Properties predicted by machine learning for known or invented materials

[ML-r²SCAN+rVV10] YInSe2 (R-3m): Young modulus = 63 GPa
[ML-r²SCAN+rVV10] CaBiSe2F (P4/nmm): modulus of hydrostatic compression = 51 GPa